Machine-learning estimates (not simulated directly):

According to ML-DFT (r2SCAN), tetragonal NiPdPtTi2 (P4/mmm) has a B0 of 193 GPa.
According to ML-r2SCAN+rVV10, melt-quenched amorphous Se0.7Si0.2Ta0.1 (remark: a learned potential made the glass) has a mass density ρm of 4.16 g cm⁻³.
According to ML-r2SCAN+rVV10, the cubic Be2C(111)/cubic BAs(111)A interface, fit 2 (remark: this method failed a lab check) has a work of separation of 1.67 J/m^2.
At the ML-DFT (r2SCAN) level, tetragonal Hf5In3 (P4/mmm) shows a room-temperature resistivity of 35.3 μΩ·cm.
At the ML-DFT (r2SCAN) level, triclinic As14Ga7La14Mo4Si (P1) shows an estimated band gap of 0.00 eV.
At the ML-DFT (PBEsol) level, Ni7Pt (P2221) shows a room-temperature resistivity of 3.97 μΩ·cm.
According to ML-r2SCAN+U, trigonal Al2InO6Ti (P-31m) (remark: without LO-TO splitting) has a maximum zone-center phonon frequency (no LO-TO splitting) of 784 1/cm.
At the ML-DFT (r2SCAN) level, AuCu3 on 6H-SiC(000-1) shows an interface energy per unit area of 1.64 J/m^2.
According to ML-r2SCAN+rVV10, Sr9S8O4 (P42/m) (at 300 K) has an isotope-pure lattice thermal conductivity (LTC) of 2.21 W/(m K).
According to ML-r2SCAN+U, rhombohedral F6NiPt (R-3) (remark: without LO-TO splitting) has a maximum zone-center phonon frequency (no LO-TO splitting) of 610 1/cm.
At the ML-r2SCAN+rVV10 level, melt-quenched amorphous Ta0.51Zr0.44Te0.05O2.255 (remark: a learned potential made the glass) shows a ΔE_form of -3.20 eV atom⁻¹.
At the ML model of a learned potential level, melt-quenched amorphous Al0.71Si0.29OxNy (N/(N+O) = 0.09) shows a ρ_mass of 2.78 g cm⁻³.